# Approximate values from a learned model for real and hypothetical materials (not simulated directly)

Formula  Symmetry  System  Theory  Remark  Result
Fe5O8  C2/m, No. 12  F replacing O (FO), under the most favorable growth conditions for the defect  ML-r2SCAN with HSE06 band edges  further charges may be stable  formation energy for EF in the middle of the band gap -0.2 eV
Ag2MgZrS4  I-42m  Mg on Ag's site, in the growth that favours it most  ML-r2SCAN with HSE06 band edges  further charges may be stable  formation energy for EF in the middle of the band gap 0.7 eV
YGa3N4  Cm, No. 8  Cr replacing Ga (CrGa), under the most favorable growth conditions for the defect  ML-r2SCAN with HSE06 band edges  further charges may be stable  formation energy for EF in the middle of the band gap 0.3 eV
enargite-type Cu3PS4  -  As replacing S (AsS), under the most favorable growth conditions for the defect  ML-r2SCAN with HSE06 band edges  further charges may be stable  formation energy for EF in the middle of the band gap 0.8 eV
GeSe2  I-42d, No. 122  Sb replacing Ge (SbGe), under the most favorable growth conditions for the defect  ML-r2SCAN+rVV10 with HSE06 band edges  further charges may be stable  formation energy for EF in the middle of the band gap 1.0 eV
Ca3BiI3  Pmmm  interstitial H  an ML model of the study of a defect (r2SCAN+rVV10, against HSE06's band edges, with one trapped carrier's self-interaction removed)  further charges may be stable  ΔEf of the defect at midgap under optimal growth conditions for its formation 1.2 eV
Sr2CaP2  Ibam, No. 72  interstitial H atom (H_{i}), under the most favorable growth conditions for the defect  ML-r2SCAN+rVV10 with HSE06 band edges  further charges may be stable  formation energy for EF in the middle of the band gap 1.0 eV
CaZn2As2  Pnma, No. 62  vacant As site (VAs), under the most favorable growth conditions for the defect  ML-r2SCAN with HSE06 band edges  further charges may be stable  formation energy for EF in the middle of the band gap 1.9 eV
MnCrTh2S6  P2_1/c, No. 14  Ge replacing Cr (GeCr), under the most favorable growth conditions for the defect  ML-r2SCAN with HSE06 band edges  further charges may be stable  formation energy for EF in the middle of the band gap 0.6 eV
FeVO4  I4_1/a, No. 88  vacant Fe site (Va_{Fe}), under the most favorable growth conditions for the defect  ML-r2SCAN with HSE06 band edges  further charges may be stable  formation energy for EF in the middle of the band gap 3.2 eV
BaSr3Ti4O12  I4mm, No. 107  interstitial Cu atom (Cu_{i})  an ML model of the study of a defect (r2SCAN, against HSE06's band edges)  further charges may be stable  ΔEf of the defect at midgap under optimal growth conditions for its formation 2.4 eV
CsNbB2O6  Pmn2_1, No. 31  Ru replacing Nb (RuNb), under the most favorable growth conditions for the defect  ML-r2SCAN with HSE06 band edges  further charges may be stable  formation energy for EF in the middle of the band gap 0.7 eV
KZn2(BO3)Cl2  R32, No. 155  Al replacing B (AlB), under the most favorable growth conditions for the defect  ML-r2SCAN with HSE06 band edges  further charges may be stable  formation energy for EF in the middle of the band gap 1.5 eV
SrGd2O4  Pnma  F on O's site, in the growth that favours it most  ML-r2SCAN with HSE06 band edges  further charges may be stable  formation energy for EF in the middle of the band gap -1.0 eV
ZnTe  P63mc  Mn on Te's site, in the growth that favours it most  ML-r2SCAN+rVV10 with HSE06 band edges  further charges may be stable  formation energy for EF in the middle of the band gap 2.3 eV
CaMg3Te4  R-3m, No. 166  vacant Te site (VTe), under the most favorable growth conditions for the defect  ML-r2SCAN with HSE06 band edges  further charges may be stable  formation energy for EF in the middle of the band gap 0.7 eV